According to ML-r2SCAN with hybrid band edges, amorphous Al0.8P0.2O1.7 on 4H-SiC (remark: a learned potential made the glass; this method failed a lab check) has a conduction band offset of Al$_{0.8}$P$_{0.2}$O$_{1.7}$ with respect to 4H-SiC of 1.73 eV.

According to ML-r2SCAN with hybrid band edges, amorphous Y1O1.09N0.27 on Ge (remark: a learned potential made the glass; this method failed a lab check) has a conduction band offset of Y$_1$O$_{1.09}$N$_{0.27}$ with respect to Ge of 1.84 eV.

According to ML-r2SCAN with hybrid band edges, a GaN channel with an amorphous Y$_2$Ti$_2$O$_7$ dielectric (remark: a learned potential made the glass; this method failed a lab check) has a conduction band offset of Y$_2$Ti$_2$O$_7$ with respect to GaN of 1.05 eV.

According to ML-r2SCAN with hybrid band edges, a 4H-SiC channel with an amorphous PrN$_{0.78}$O$_{0.33}$ dielectric (remark: a learned potential made the glass; this method failed a lab check; 4f levels left out) has a conduction band offset of Pr$_1$O$_{0.33}$N$_{0.78}$ with respect to 4H-SiC of -0.89 eV.

At the ML-r2SCAN with hybrid band edges level, amorphous Zn0.8Ta0.2O1.3 on InGaAs2 (remark: a learned potential made the glass; this method failed a lab check) shows a conduction band offset of Zn$_{0.8}$Ta$_{0.2}$O$_{1.3}$ with respect to InGaAs$_2$ of 1.19 eV.

According to ML-r2SCAN with hybrid band edges, amorphous Nb0.9La0.1O2.4 on SiGe (remark: a learned potential made the glass; this method failed a lab check) has a conduction band offset of Nb$_{0.9}$La$_{0.1}$O$_{2.4}$ with respect to SiGe of 0.57 eV.

At the ML-r2SCAN with hybrid band edges level, amorphous ScAlO3 on monolayer WSe2 (remark: a learned potential made the glass; this method failed a lab check) shows a conduction band offset of ScAlO$_3$ with respect to WSe$_2$ of 1.84 eV.

According to ML-r2SCAN with hybrid band edges, a GaN channel with an amorphous In$_{0.7}$Ti$_{0.3}$O$_{1.65}$ dielectric (remark: a learned potential made the glass; this method failed a lab check) has a conduction band offset of In$_{0.7}$Ti$_{0.3}$O$_{1.65}$ with respect to GaN of -0.68 eV.

At the ML-r2SCAN with hybrid band edges level, amorphous La0.8Zn0.2O1.4 on GaN (remark: a learned potential made the glass; this method failed a lab check) shows a conduction band offset of La$_{0.8}$Zn$_{0.2}$O$_{1.4}$ with respect to GaN of 1.44 eV.

At the ML-r2SCAN with hybrid band edges level, amorphous P0.8La0.2O2.3 on 3C-SiC (remark: a learned potential made the glass; this method failed a lab check) shows a conduction band offset of P$_{0.8}$La$_{0.2}$O$_{2.3}$ with respect to 3C-SiC of 4.15 eV.

According to ML-r2SCAN with hybrid band edges, a monolayer WS$_2$ channel with an amorphous Ga$_{0.7}$Sc$_{0.3}$O$_{1.5}$ dielectric (remark: a learned potential made the glass; this method failed a lab check) has a conduction band offset of Ga$_{0.7}$Sc$_{0.3}$O$_{1.5}$ with respect to WS$_2$ of 0.63 eV.

At the ML-r2SCAN with hybrid band edges level, a 4H-SiC channel with an amorphous Ga$_{0.7}$Ba$_{0.3}$O$_{1.35}$ dielectric (remark: a learned potential made the glass; this method failed a lab check) shows a conduction band offset of Ga$_{0.7}$Ba$_{0.3}$O$_{1.35}$ with respect to 4H-SiC of -0.38 eV.

According to ML-r2SCAN with hybrid band edges, amorphous Zr0.9B0.1O1.95 on monolayer MoS2 (remark: a learned potential made the glass; this method failed a lab check) has a conduction band offset of Zr$_{0.9}$B$_{0.1}$O$_{1.95}$ with respect to MoS$_2$ of 1.86 eV.

At the ML-r2SCAN with hybrid band edges level, a 4H-SiC channel with an amorphous Ta$_{0.6}$P$_{0.4}$O$_{2.5}$ dielectric (remark: a learned potential made the glass; this method failed a lab check) shows a conduction band offset of Ta$_{0.6}$P$_{0.4}$O$_{2.5}$ with respect to 4H-SiC of 1.23 eV.

According to ML-r2SCAN with hybrid band edges, an InGaAs$_2$ channel with an amorphous Sr$_{0.8}$Hf$_{0.2}$O$_{1.2}$ dielectric (remark: a learned potential made the glass; this method failed a lab check) has a conduction band offset of Sr$_{0.8}$Hf$_{0.2}$O$_{1.2}$ with respect to InGaAs$_2$ of 2.24 eV.

According to ML-r2SCAN with hybrid band edges, a SiGe$_3$ channel with an amorphous Ge$_{0.4}$Si$_{0.6}$O$_2$ dielectric (remark: a learned potential made the glass; this method failed a lab check) has a conduction band offset of Si$_{0.6}$Ge$_{0.4}$O$_2$ with respect to SiGe$_3$ of 2.65 eV.